interface between CoNi and a-ZrO$_{2}$ | ML-r²SCAN (remark: a learned potential made the glass) | unrelaxed work of separation 1.9 J/m²
ScRh$_{3}$/F-terminated diamond(110) | ML-r²SCAN | interface energy -3.6 J/m²
Ba2LuHfHO5 (P4/mmm), at 300 K | ML-r²SCAN | isotopically pure lattice thermal conductivity 4 W/(m K)
tetragonal GaAg$_{2}$BSe$_{4}$ (I-4) | ML-r²SCAN, averaged at 300 K, over all directions | mean hole mass 0.8 mₑ
Re on GaN(0001) | ML-r²SCAN with HSE06 band edges (remark: this method failed a lab check) | electron barrier 1.3 eV
orthorhombic InNaCs$_{2}$P$_{2}$ (Ibam) | ML-r²SCAN+rVV10 | mean electron effective mass 0.3 electron masses
triclinic CoSi$_{2}$Bi (P-1) | ML-r²SCAN, from the Fermi surface | mean plasma frequency 3.9 eV
orthorhombic AgMn$_{2}$Sc$_{6}$ (Immm) | ML-HSE | estimated band gap 0.0 eV
bilayer InPS3 | ML-r²SCAN+rVV10 (remark: this method failed a lab check) | work of separation 0.24 J/m²
tetragonal TiSc$_{2}$SrS$_{6}$(110) surface (P-4m2) | ML-r²SCAN | ionization potential 5.8 eV
orthorhombic Zr$_{2}$CuO$_{5}$ (Cmmm) | ML-HSE | estimated band gap 3.1 eV
rhombohedral Y$_{8}$Mo$_{6}$Dy (R-3) | ML-r²SCAN | shear modulus 29 GPa
monoclinic Al$_{2}$Fe$_{2}$Si$_{3}$ (Pc) | ML-r²SCAN | estimated band gap 0.0 eV
monoclinic Al$_{2}$La$_{4}$O$_{9}$ (P2$_{1}$/c), Ge-for-La substitution | ML-HSE (remark: further charges may be stable) | transition level above valence band (+1/0) 3.1 eV
antimony/aluminum antimonide (001) | ML-r²SCAN | interface energy 0.6 J/m²
monoclinic HgAg$_{2}$SiTeSe$_{3}$ (Cm), vacant Se site, under the most favorable growth conditions for the defect | ML-r²SCAN+rVV10 with HSE06 band edges (remark: further charges may be stable) | formation energy with Fermi level in mid gap 1.1 eV